Estimates, from a fitted model

# ML-estimated polycrystalline Young's modulus [GPa]; ML-estimated heat conductivity [W/mK]; ML-estimated formation energy [eV/at.]; ML-estimated highest phonon frequency [THz]; ML-estimated Debye temperature θ_D [K]
GdFe4Zn8 | 139 14.3 -0.17 8.6 345
Ti6AlGeC4 (P6_3/mmc) | 311 26.9 -0.89 21 734
Fe4P | 140 11.2 -0.23 12 335
MnGa2 | 150 11.8 -0.19 7.9 378
Ti0.28Ta0.69V0.015Zr0.015C (Fm-3m) | 513 29.2 -0.83 21 649
Ca3Dy4O9 | 162 2.21 -3.64 20 413
Sc2GdNa3O7 | 145 2.56 -3.03 18 506
Ga4GeS7 (Pc) | 58 1.64 -0.84 12 295
Ti2BS | 270 31.1 -1.25 19 651
BaCo4As10Sn2 | 155 2.35 -0.36 9.0 340
TiNi2 | 225 14.5 -0.37 10 440
Si2Sc3 | 171 4.14 -0.92 11 513
La2AlPt9 (P6/mmm) | 189 18.7 -0.80 7.9 270
Ti0.5Hf0.5N | 427 42.7 -1.87 18 570
CuNiO2 (I41/amd) | 165 10.0 -1.04 17 440
osmium disilicide | 298 19.9 -0.39 15 492
Ni0.066Rh0.264Fe0.45In0.22 (P63/mmc) | 137 17.9 -0.21 7.7 282
Dy1.2Er0.8CoSi2 | 170 2.74 -0.81 11 372
Cu2Ga0.08Ge0.92Se3 | 55 1.57 -0.31 8.6 240
Ta2.1Ti5.9Se0.02 | 74 11.8 -0.02 7.9 212
C0.88Ge0.12 | 734 282 0.30 38 1394
MoTaV (Im-3m) | 183 49.5 -0.12 8.9 324
Se3Sb4 | 50 0.88 -0.18 6.0 192
SeB2 | 179 73 -0.23 33 544